compound, method, remark, work per unit area to separate the interface into two free surfaces [J/m^2]
MgCu2-type YNi2 (111)/rhombohedral Al2O3 (01-12), ML-r²SCAN+rVV10, this method failed a lab check, 2.0
monoclinic As2S3 (010)/cubic GaAs (110), ML-r²SCAN+rVV10, this method failed a lab check, 0.3
"tetragonal NbPd3 (101)/cubic PbS (100), lattice match 2", ML-r²SCAN+rVV10, this method failed a lab check, 2.4
cubic Li2Se (110)/rhombohedral perovskite LaCuO3 (10-14), ML-r²SCAN+rVV10, this method failed a lab check, 1.6
t-HfO2 (100)/rhombohedral InGaZnO4 (11-20), ML-r²SCAN+rVV10, this method failed a lab check, 1.8
"monoclinic ZrTe3 (10-1)/cubic Ge (110), lattice match 2", ML-r²SCAN+rVV10, this method failed a lab check, 0.8
trigonal ZrTe2 (0001)/cubic Cs2TeCl6 (100), ML-r²SCAN+rVV10, this method failed a lab check, 0.2
hexagonal Tm (0001)/orthorhombic CuSe2 (101), ML-r²SCAN+rVV10, this method failed a lab check, 4.5